Estimates, from a fitted model

compound | ML-estimated melting temperature T_m [K]
NiHf3TeSe4 is 1700
Zn2CeCa is 1100
CoNaK2F6 (Fm-3m) is 1100
ZnAu3Br9Cl2 is 420
MnPPt is 1300
TbRu3Br12 is 670
Tl2GeAs2S6 is 710
ScYBa3S6 (R-3c) is 1900
GeAu is 680
Y2Nd is 1400
SrP5 is 980
Li2SiS3 is 1100
Co3Sb is 1300
Fe4Ti6Pr6Si2O29 is 1700
rubidium hexafluoroplumbate(IV) (Fm-3m) is 820
Br3N is 250
Pt10RuOsGa5 is 1400
Zn2Ta is 1600
Ru2CoSi is 1800
BiC4SICl4 is 520
Be2BN2Br is 1500
NaCd5SiAs2P3 is 1200
Hf0.9Ti0.1C0.94 is 3800
SrAl2Ge2O8 is 1800
Yb0.15Ho0.85Te0.99O0.006 is 2000
Nd3O4 is 2500
GaFePd2 is 1300
Sc2Sb3I15Cl6 is 530
CoGa2 is 1100
Pr0.15La0.85H0.92I2 is 1100
H5C3S2IO is 410
Bi3In3MgCl2O17 is 1000